Learned estimates of DFT results for materials that may not exist (not first-principles results)

When AlCrPdTi in #216 is calculated with ML-r²SCAN, the bare plasma frequency ωpl is 2.7 eV.
When Tl(0001) on a wurtzite-structured BeO(10−10) substrate is calculated with ML-r²SCAN+rVV10 with HSE06 band edges, the Schottky barrier to the conduction band is 4.7 eV.
When Ga4Pb3Pd3 (0001) in #148 is calculated with ML-r²SCAN+rVV10, the surface formation energy is 0.7 J/m^2.
When Al6Cu14Ge8La14Sn7 in #166 is calculated with ML-r²SCAN, the elastic shear modulus is 48 GPa.